- film of orthorhombic Si2N2O (110) on tetragonal Pb2ZrTiO6 (110) [perovskite (100)]: ML-r²SCAN+rVV10 with HSE06 band edges valence-band edge of Si2N2O above that of Pb2ZrTiO6 -0.07 eV
- film of tetragonal AgInS2 (101) on orthorhombic RuSb2 (110): ML-r²SCAN+rVV10 with HSE06 band edges valence-band edge of AgInS2 above that of RuSb2 -0.50 eV
- film of cubic SrTiO3 (110) on orthorhombic RuP2 (010): ML-r²SCAN+rVV10 with HSE06 band edges valence-band edge of SrTiO3 above that of RuP2 -2.08 eV
- film of trigonal MgI2 (0001) on rhombohedral NaN3 (01-12): ML-r²SCAN+rVV10 with HSE06 band edges valence-band edge of MgI2 above that of NaN3 -0.71 eV
- P-3m1 La2O3(01-11) on Pm-3m Ca3PN(110): ML-r²SCAN+rVV10 with HSE06 band edges valence-band edge of La2O3 above that of Ca3PN -3.72 eV
- film of cubic GaSb (110) on orthorhombic LiC (112): ML-r²SCAN+rVV10 with HSE06 band edges valence-band edge of GaSb above that of LiC 3.50 eV
- film of trigonal Sm2O2S (01-11) on orthorhombic DyCl3 (010): ML-r²SCAN+rVV10 with HSE06 band edges (remark: 4f levels left out) valence-band edge of Sm2O2S above that of DyCl3 2.74 eV
- film of tetragonal Cu2CdSnTe4 (101) on cubic ZnRh2O4 (100): ML-r²SCAN+rVV10 with HSE06 band edges valence-band edge of Cu2CdSnTe4 above that of ZnRh2O4 1.01 eV